According to ML-r²SCAN+rVV10, the Si5Te6 (010) surface in C2/m has a work function Φ of 4.66 eV. At the ML-r²SCAN level, Co6Ni5Sn3Rh6 in Fm-3m shows a shear elastic modulus of 71 GPa. At the ML-r²SCAN+rVV10 with HSE06 band edges level, a Vac_Ag center in NbAg3Se4 in Pmn21 (Δμ at the growth limit of lowest defect ΔHf) (remark: further charges may be stable) shows a formation energy ΔEf with the Fermi level at the center of the bandgap of 0.01 eV. At the ML-r²SCAN with hybrid band edges level, a-GeSiO4/GaN (remark: a learned potential made the glass; this method failed a lab check) shows a conduction band offset of the insulator with respect to the semiconductor of 2.13 eV.